Estimated by a model fitted to DFT

compound	method	remark	work of separation [J/m²]
Na (110)/B-terminated W2B (001) interface	surrogate r²SCAN+rVV10	this method has passed no lab check, and failed one on pairs that react	1.6